Estimated by a model fitted to DFT

Compound & Space group & System & Method & Remark & Result \\
\hline
Cu2O & Pn-3m & La on Cu's site next to Y on Cu's site & estimated HSE06 hybrid DFT & shallow levels aren't counted & charge-state transition level (3+/2+) under the CBM 1.63 eV \\
HfZrO4 (hafnium zirconate) & Pc & C substitutional on Hf complexed with a P substitutional on Zr, ordered arrangement of the alloy atoms & ML-predicted HSE06 hybrid DFT & shallow levels aren't counted & charge-state transition level (+/-) under the CBM 1.49 eV \\
monoclinic hafnium(IV) oxide & P21/c & B substitutional on Hf complexed with an Y substitutional on Hf & ML-HSE06 hybrid DFT & shallow levels aren't counted & charge-state transition level (+/0) under the CBM 5.18 eV \\
cubic boron monoarsenide & F-43m & P substitutional on As complexed with a missing B atom & ML-predicted HSE06 hybrid DFT & shallow levels aren't counted & charge-state transition level (0/-) under the CBM 1.26 eV \\
sphalerite (zinc monosulfide) & - & Mo substitutional on Zn complexed with a missing S atom & ML-HSE06 hybrid DFT & shallow levels aren't counted & charge-state transition level (4+/3+) under the CBM 3.28 eV \\
α-tin(II) oxide & - & Al substitutional on Sn complexed with a Sb substitutional on Sn & ML-predicted HSE06 hybrid DFT & shallow levels aren't counted & charge-state transition level (+/0) under the CBM 0.52 eV \\
GaN (gallium mononitride) & - & W substitutional on Ga complexed with a Be interstitial & ML-predicted HSE06 hybrid DFT & shallow levels aren't counted & charge-state transition level (4+/3+) under the CBM 2.21 eV \\
beta-Ga2O3 & C2/m & Re on Ga's site next to Zn on Ga's site & ML-estimated HSE06 hybrid DFT & shallow levels aren't counted & charge-state transition level (0/-) under the CBM 0.16 eV \\
α-quartz silicon(IV) oxide & P3221 & Fe substitutional on Si complexed with a Ga substitutional on Si & ML-HSE06 hybrid DFT & shallow levels aren't counted & charge-state transition level (0/-) under the CBM 5.7 eV \\
cubic yttrium sesquioxide & - & N substitutional on O complexed with a Zn substitutional on Y & surrogate HSE06 hybrid DFT & shallow levels aren't counted & charge-state transition level (2+/+) under the CBM 3.63 eV \\
rhombohedral lanthanum aluminium oxide & - & Ag substitutional on Al complexed with a Si substitutional on Al & ML-predicted HSE06 hybrid DFT & shallow levels aren't counted & charge-state transition level (2+/+) under the CBM 5.11 eV \\
MgO (magnesium monoxide) & - & C substitutional on Mg complexed with a Mn interstitial & surrogate HSE06 hybrid DFT & shallow levels aren't counted & charge-state transition level (5+/4+) under the CBM 5.35 eV \\
GaAs (gallium monoarsenide) & - & Ca substitutional on Ga complexed with a Cr interstitial & ML-predicted HSE06 hybrid DFT & shallow levels aren't counted & charge-state transition level (+/0) under the CBM 0.85 eV \\
2H-tungsten(IV) selenide & - & Li substitutional on W complexed with a Sc substitutional on W & ML-estimated HSE06 hybrid DFT & shallow levels aren't counted & charge-state transition level (0/-) under the CBM 0.88 eV \\
corundum (aluminum(III) oxide) & - & F interstitial complexed with a Li interstitial & ML-predicted HSE06 hybrid DFT & shallow levels aren't counted & charge-state transition level (+/0) under the CBM 6.76 eV \\
hexagonal germanium(IV) oxide & - & Be substitutional on Ge complexed with a Hf substitutional on Ge & surrogate HSE06 hybrid DFT & shallow levels aren't counted & charge-state transition level (+/0) under the CBM 4.68 eV \\
ceria (ceric oxide) & Fm-3m & B substitutional on Ce complexed with a Fe substitutional on Ce & ML-estimated HSE06 hybrid DFT & shallow levels aren't counted & charge-state transition level (3-/4-) under the CBM 0.04 eV \\
hafnon (hafnium(IV) silicate) & - & Re substitutional on Si complexed with a H interstitial & ML-HSE06 hybrid DFT & shallow levels aren't counted & charge-state transition level (2+/0) under the CBM 3.53 eV \\
ZrSiO4 & I41/amd & Sn on Zr's site next to W on Si's site & estimated HSE06 hybrid DFT & shallow levels aren't counted & charge-state transition level (0/-) under the CBM 1.62 eV \\
C & Fd-3m & P on C's site next to Te on C's site & ML-estimated HSE06 hybrid DFT & shallow levels aren't counted & charge-state transition level (3+/2+) under the CBM 3.77 eV \\
4H-carborundum & P63mc & Au substitutional on Si complexed with a Ge substitutional on Si & ML-predicted HSE06 hybrid DFT & shallow levels aren't counted & charge-state transition level (-/2-) under the CBM 1.22 eV \\
diamond cubic Si & Fd-3m & Bi on Si's site next to interstitial Cu & ML-predicted HSE06 hybrid DFT & shallow levels aren't counted & charge-state transition level (2+/+) under the CBM 0.52 eV \\
InGaZnO4 (indium gallium zinc oxide) & P2/m & Si substitutional on In complexed with a native O interstitial, ordered arrangement of the alloy atoms & estimated HSE06 hybrid DFT & shallow levels aren't counted & charge-state transition level (+/-) under the CBM 0.58 eV \\
InP (indium monophosphide) & - & P-on-In antisite complexed with a Cl interstitial & ML-HSE06 hybrid DFT & shallow levels aren't counted & charge-state transition level (0/-) under the CBM 0.12 eV \\
tetragonal strontium titanium trioxide & - & Fe substitutional on Ti complexed with a Be interstitial & ML-estimated HSE06 hybrid DFT & shallow levels aren't counted & charge-state transition level (3+/2+) under the CBM 2.76 eV \\
Si2N2O & Cmc21 & B on Si's site next to interstitial F & ML-predicted HSE06 hybrid DFT & shallow levels aren't counted & charge-state transition level (+/0) under the CBM 6.45 eV \\
bromellite (beryllium monoxide) & - & Sc substitutional on Be complexed with a missing O atom & ML-estimated HSE06 hybrid DFT & shallow levels aren't counted & charge-state transition level (3+/2+) under the CBM 6.87 eV \\
rutile SnO2 & P42/mnm & Mg on Sn's site next to P on O's site & surrogate HSE06 hybrid DFT & shallow levels aren't counted & charge-state transition level (+/-) under the CBM 0.2 eV \\
c-diindium trioxide & - & Be substitutional on In complexed with a Ni substitutional on In & surrogate HSE06 hybrid DFT & shallow levels aren't counted & charge-state transition level (+/0) under the CBM 1.62 eV \\
ZnO (zinc monoxide) & - & F substitutional on O complexed with a La substitutional on Zn & surrogate HSE06 hybrid DFT & shallow levels aren't counted & charge-state transition level (2+/0) under the CBM 0.03 eV \\